Machine-learning estimates, not calculations

Na(110) on Ti-ended Ti2GaC(0001) (211 MAX structure); ML-r²SCAN+rVV10 (remark: this method has passed no lab check, and failed one on pairs that react); interfacial work of separation: 1.39 J/m^2